Estimates, from a fitted model

The ML-estimated bulk modulus of Y₃MgF (room temperature) is 83 GPa.
The ML-estimated bulk modulus of K₄FePt₂SeCl₁₃ (room temperature) is 23.0 GPa.
The ML-estimated bulk modulus of La₀.₄₃Ca₀.₅₇MnO₃ (room temperature) is 163 GPa.
The ML-estimated bulk modulus of Eu₂OBr₂ (room temperature) is 38.1 GPa.
The ML-estimated bulk modulus of Ta3O [Pm-3n] (room temperature) is 257 GPa.
The ML-estimated bulk modulus of Be₃Al₂Sn₆O₁₈ (room temperature) is 181 GPa.
The ML-estimated bulk modulus of CuPtNi (room temperature) is 197 GPa.
The ML-estimated bulk modulus of Co₃Pt (room temperature) is 237 GPa.